Machine-learning estimates.

* orthorhombic BaPd (111) with a hexagonal Ta4AlC3 (0001) overlayer: ML-r2SCAN+rVV10 (remark: this method failed a lab check) W_sep 2.28 J/m^2
* 4H-SiC (000-1)/ScCo interface: ML-r²SCAN energy per unit interface area 1.52 J/m^2
* MoMnB2 (Pnma): ML-r²SCAN formation energy per atom -0.43 eV atom⁻¹
* Sc5Co4Pd6Fe4Sb (I-4), (102) surface: ML-r²SCAN surface energy γ 1.69 J/m^2
* Tl2Mg2(SeO4)3 (P213): ML-HSE static dielectric constant ε0 11.2
* amorphous As50Si46Se4: an ML model of a learned potential mass density 3.87 g/cc
* Rb3Ba8Zn3Te2As7 (I4/mmm), at a temperature of 300 K: ML-r2SCAN+rVV10 lattice thermal conductivity κl in the absence of isotopic disorder 0.90 W/m·K
* AcLa3Mg8V4N16 (P-1): ML-r2SCAN, quasi-harmonic to first order r²SCAN orientation-averaged coefficient of linear thermal expansion at room temperature 7.8 10⁻⁶/K
* 1L-Bi2Te3/Os (0001): ML-r2SCAN+rVV10 with HSE06 band edges (remark: this method failed a lab check) n-type Schottky barrier -0.68 eV
* Ba3Mn3N5 (P-1): ML-r²SCAN predicted energy gap 0.08 eV
* amorphous Si73La27 oxynitride with 60% N: ML-r2SCAN with HSE06's shift (remark: a learned potential made the glass; this method failed a lab check) predicted Tauc-plot optical bandgap 4.34 eV
* tristrontium silicate (I4/mcm), fluorine dopant on an oxygen site (F_O), defect formation energy minimized over growth conditions: ML-r2SCAN with HSE06 band edges (remark: further charges may be stable) ΔHf (EF = E_VBM + Eg/2) -0.46 eV